A fitted model's guesses for real and hypothetical materials.

At the ML-r2SCAN+U shifted to the HSE06 gap level, TmCrO3 (Imma) shows an onset of direct absorption at 1 per μm of 4.81 eV.
At the ML-r2SCAN shifted to the HSE06 gap level, monoclinic F5IrSr (C2/c) shows an onset of direct absorption at 1 per μm of 3.46 eV.
According to ML-r2SCAN+U shifted to the HSE06 gap, trigonal BiInO8P2 (P-3m1) has an onset of direct absorption at 1 per μm of 5.19 eV.
At the ML-r2SCAN shifted to the HSE06 gap level, triclinic O13S2Sc2Te2 (P-1) shows an onset of direct absorption at 1 per μm of 5.46 eV.
At the ML-r2SCAN shifted to the HSE06 gap level, monoclinic Ba5N6Ti2 (C2/c) shows an onset of direct absorption at 1 per μm of 2.69 eV.
According to ML-r2SCAN shifted to the HSE06 gap, monoclinic K3Po2Sc3Se4 (C2/m) has an onset of direct absorption at 1 per μm of 2.05 eV.
At the ML-r2SCAN shifted to the HSE06 gap level, triclinic Fe3MgO10Sc2 (P-1) shows an onset of direct absorption at 1 per μm of 2.07 eV.
According to ML-r2SCAN shifted to the HSE06 gap, triclinic F4Na5NbO8Rb5V (P-1) has an onset of direct absorption at 1 per μm of 5.06 eV.
At the ML-r2SCAN+U shifted to the HSE06 gap level, monoclinic NiO20P4Ti4 (P21/c) shows an onset of direct absorption at 1 per μm of 3.02 eV.
At the ML-r2SCAN shifted to the HSE06 gap+SOC level, monoclinic Bi2K3S6Sc (C2/m) shows an onset of direct absorption at 1 per μm of 2.35 eV.
According to ML-r2SCAN+rVV10 shifted to the HSE06 gap, orthorhombic GeK2Na3P3 (Pnma) has an onset of direct absorption at 1 per μm of 1.73 eV.
At the ML-r2SCAN+rVV10 shifted to the HSE06 gap level, trigonal Dy12Ge5H6PtRb2S34 (P-3) shows an onset of direct absorption at 1 per μm of 2.81 eV.
At the ML-r2SCAN+rVV10 shifted to the HSE06 gap level, monoclinic F7GaPb (P21) shows an onset of direct absorption at 1 per μm of 4.27 eV.
According to ML-r2SCAN+U shifted to the HSE06 gap, monoclinic Cs3F24Fe6Li2Rb (C2) has an onset of direct absorption at 1 per μm of 5.01 eV.
At the ML-r2SCAN+rVV10 shifted to the HSE06 gap level, monoclinic CH8N3O4PSe (C2/c) shows an onset of direct absorption at 1 per μm of 4.84 eV.
According to ML-r2SCAN shifted to the HSE06 gap, Li10O3Br4 (I4/mmm) has an onset of direct absorption at 1 per μm of 5.91 eV.
At the ML-r2SCAN+rVV10 shifted to the HSE06 gap level, RbGaSe3 (P21/c) shows an onset of direct absorption at 1 per μm of 2.85 eV.
At the ML-r2SCAN shifted to the HSE06 gap+SOC level, monoclinic BaBe2F8Tl2 (C2) shows an onset of direct absorption at 1 per μm of 5.69 eV.
At the ML-r2SCAN shifted to the HSE06 gap level, Nd2(WO4)3 (C2/c) shows an onset of direct absorption at 1 per μm of 5.57 eV.
At the ML-r2SCAN+rVV10 shifted to the HSE06 gap level, LiAg3TiS4 (P-43m) shows an onset of direct absorption at 1 per μm of 3.03 eV.
According to ML-r2SCAN+rVV10 shifted to the HSE06 gap, Rb2TlP (Ibca) has an onset of direct absorption at 1 per μm of 0.97 eV.
According to ML-r2SCAN shifted to the HSE06 gap, triclinic Br7Ca4Li (P1) has an onset of direct absorption at 1 per μm of 3.17 eV.
According to ML-r2SCAN+rVV10 shifted to the HSE06 gap, monoclinic Na3PaSe6Sr2 (C2/m) has an onset of direct absorption at 1 per μm of 3.07 eV.
At the ML-r2SCAN+rVV10 shifted to the HSE06 gap level, monoclinic As2BK2Rb (C2/c) shows an onset of direct absorption at 1 per μm of 2.60 eV.